Estimates for ideal, clean interfaces

estimated r2SCAN+rVV10 run on YGe₃(021) [Cmcm]/DyCl₃(001) [Cmcm] junction (remark: this method failed a lab check: work of separation) finished: ideal work of separation = 0.46 J m⁻²
estimated r2SCAN+rVV10 run on P63/mmc Hf(0001) on I-4 ZnGa2Se4(100) (remark: this method failed a lab check: work of separation) finished: ideal work of separation = 2.13 J m⁻²
estimated r2SCAN+rVV10 run on Fm-3m Pb(111) on Cmcm CaAg(010) finished: ideal work of separation = 1.23 J m⁻²
estimated r2SCAN+rVV10 run on Pt(111) [Fm3̄m]/Xe(111) [Fm3̄m] junction (remark: this method failed a lab check: work of separation) finished: ideal work of separation = 0.34 J m⁻²
estimated r2SCAN+rVV10 run on P63/mcm Hf5Si3(10-10) on P6/mmm TiB2(0001) finished: ideal work of separation = 5.54 J m⁻²
estimated r2SCAN+rVV10 run on Ti₉Se₂(010) [Pbam]/W(110) [Im3̄m] junction finished: ideal work of separation = 3.47 J m⁻²
estimated r2SCAN+rVV10 run on Fe₃Al(110) [Fm3̄m]/Ni₃Ge(110) [Pm3̄m] junction finished: ideal work of separation = 4.48 J m⁻²
estimated r2SCAN+rVV10 run on AgTaF₆(001) [P4₂/mcm]/AlGaN₂(010) [Pmc2₁] [wurtzite (10-10)] junction finished: ideal work of separation = 1.06 J m⁻²
estimated r2SCAN+rVV10 run on ZrTe(101̄0) [P6̄m2]/NbAs(001) [I4₁md] junction finished: ideal work of separation = 2.23 J m⁻²
estimated r2SCAN+rVV10 run on R-3m Sb2Te2Se(0001) on Fm-3m GeTe(111) finished: ideal work of separation = 0.45 J m⁻²
estimated r2SCAN+rVV10 run on I4/mcm Ta5Ge3(101) on P-62m Pd2Ge(11-21) finished: ideal work of separation = 3.45 J m⁻²
estimated r2SCAN+rVV10 run on PtCoO₂(011̄2) [R3̄m]/YH₂(111) [Fm3̄m] junction finished: ideal work of separation = 2.91 J m⁻²
estimated r2SCAN+rVV10 run on Hf₅Si₃(101̄0) [P6₃/mcm]/ScB₂(0001) [P6/mmm] junction finished: ideal work of separation = 5.54 J m⁻²
estimated r2SCAN+rVV10 run on Ir(111) in contact with MgF₂(101) (remark: this method failed a lab check: a work of adhesion's change between two substrates) finished: ideal work of separation = 0.6 J m⁻²
estimated r2SCAN+rVV10 run on Re(0001) in contact with BaSO₄(100) (remark: this method failed a lab check: a work of adhesion's change between two substrates) finished: ideal work of separation = 0.67 J m⁻²
estimated r2SCAN+rVV10 run on Fm-3m Co2MnSi(110) on P63/mmc Ho(10-10) finished: ideal work of separation = 3.36 J m⁻²
estimated r2SCAN+rVV10 run on P4/mmm Sr2Nb5O9(001) on Fm-3m Rb2Se(111) (remark: this method failed a lab check: work of separation) finished: ideal work of separation = 0.39 J m⁻²
estimated r2SCAN+rVV10 run on BaAg₅(0001) [P6/mmm]/Nb₃Si(110) [P4₂/n] junction finished: ideal work of separation = 2.68 J m⁻²
estimated r2SCAN+rVV10 run on InTe(111) [Fm3̄m]/Si₃N₄(101̄0) [P6₃/m] junction (remark: this method failed a lab check: work of separation) finished: ideal work of separation = 1.61 J m⁻²
estimated r2SCAN+rVV10 run on BaPbO₃(110) [Imma]/BaMg₂As₂(0001) [P3̄m1] junction finished: ideal work of separation = 1.51 J m⁻²
estimated r2SCAN+rVV10 run on ScVO₄(101) [I4₁/amd]/Sr₂TiO₄(001) [I4/mmm] junction finished: ideal work of separation = 1.16 J m⁻²
estimated r2SCAN+rVV10 run on Nb₃Ge(100) [Pm3̄n]/Cu(111) [Fm3̄m] junction finished: ideal work of separation = 3.31 J m⁻²
estimated r2SCAN+rVV10 run on NbRh₃(100) [Pm3̄m]/RbLuS₂(101̄1) [R3̄m] junction (remark: this method failed a lab check: work of separation) finished: ideal work of separation = 1.25 J m⁻²
estimated r2SCAN+rVV10 run on La(001) in contact with Y₂Si₂O₇(111) (remark: this method failed a lab check: a work of adhesion's change between two substrates) finished: ideal work of separation = 1.34 J m⁻²